Estimates, from a fitted model

# ML-estimated thermal conductivity [W m⁻¹ K⁻¹]; ML-estimated enthalpy of formation from the elements [eV per atom]; ML-estimated melting point T_m [K]; ML-estimated rigidity [gigapascals]
F₁₀GeMnNi | 2.15 -2.4 720 25.8
La₀.₉₄Gd₀.₀₆Cl₃ | 1.21 -2.8 1100 15.8
tetragonal LiY₀.₉Er₀.₁F₄ (I4₁/a, #88) | 4.95 -4.1 1100 35.4
Cu₀.₄₅Ag₀.₄₇₅Tl₀.₀₂₅InTe₂ | 1.49 -0.31 980 16.3
Mg₃N₂O₈Sn | 2.43 -1.7 1200 42.8
Bi₂RbSb₃Te₈ | 0.61 -0.27 840 16.7
orthorhombic Cl₂SSbZn (Cmcm, #63) | 0.85 -0.9 690 13.9
Hg₃Rb₂Te₄ | 0.349 -0.57 880 9.7
BiLiNi | 20.9 -0.27 960 26.6
Ge0.35Sn0.65Sb2Te4 | 0.62 -0.19 800 18.5
H2BaCu2O4 | 2.17 -1.5 1100 31.1
C₁₀Ca₂Ru₃ | 21.4 0.04 1700 66
AgCrTe₂ | 0.64 -0.32 1100 18.1
B₃Ca₄GdSe₁₀ | 1.00 -1.3 1200 17.8
CsK₅Te₃ | 1.29 -1.2 1100 6.0
H₄InLiO₁₀S₂ | 1.53 -1.6 790 21.5